Estimates from a network trained on simulations (not simulated directly):

ML-r²SCAN run on Fe/c-BN (001) interface finished: energy per unit interface area = 5.07 J/m2
ML-r²SCAN run on Nb5Si3 on InAlAs2(001) finished: energy per unit interface area = 1.04 J/m2
ML-r²SCAN run on La3Sn7/O-terminated diamond (001) interface finished: energy per unit interface area = -3.57 J/m2
ML-r²SCAN run on Sr on AlN(10-10) finished: energy per unit interface area = 1.43 J/m2
ML-r²SCAN run on TiRh3/α-Ga2O3 (0001) interface finished: energy per unit interface area = 0.44 J/m2
ML-r²SCAN run on Fe on 3C-SiC(001) finished: energy per unit interface area = 3.92 J/m2
ML-r²SCAN run on VH2/SiGe (001) interface finished: energy per unit interface area = 1.22 J/m2
ML-r²SCAN run on V2C/GaP (001) interface finished: energy per unit interface area = 1.18 J/m2
ML-r²SCAN run on Hf5Si3 on Si(111), with segregated P finished: energy per unit interface area = 0.65 J/m2
ML-r²SCAN run on Ni5Ga3 on Cd2SeTe(001) finished: energy per unit interface area = 1.04 J/m2
ML-r²SCAN run on Pd5In3/β-Ga2O3 (-201) interface finished: energy per unit interface area = 1.42 J/m2
ML-r²SCAN run on LaZn4/diamond (111) interface finished: energy per unit interface area = 3.13 J/m2
ML-r²SCAN run on Ni2Si/InP (110) interface finished: energy per unit interface area = 1.30 J/m2
ML-r²SCAN run on La2Sn5/InGaP2 (110) interface finished: energy per unit interface area = 0.09 J/m2
ML-r²SCAN run on Mg2Cu on α-Ga2O3(0001) finished: energy per unit interface area = -4.17 J/m2
ML-r²SCAN run on CoSi2/6H-SiC (0001) interface finished: energy per unit interface area = 1.74 J/m2
ML-r²SCAN run on W/AlGaAs2 (110) interface finished: energy per unit interface area = 1.95 J/m2
ML-r²SCAN run on Lu5Si3/Ge (110) interface finished: energy per unit interface area = -0.24 J/m2
ML-r²SCAN run on WC/InP (110) interface finished: energy per unit interface area = 2.35 J/m2
ML-r²SCAN run on LaIr5/BAs (001) interface finished: energy per unit interface area = -0.17 J/m2
ML-r²SCAN run on Ti5Ge3/H-terminated diamond (110) interface finished: energy per unit interface area = 0.90 J/m2
ML-r²SCAN run on Ru2Si/Ge (001) interface finished: energy per unit interface area = 0.80 J/m2
ML-r²SCAN run on MgLa/CdS (10-10) interface finished: energy per unit interface area = -3.19 J/m2
ML-r²SCAN run on HfRu/ZnS (110) interface finished: energy per unit interface area = 0.72 J/m2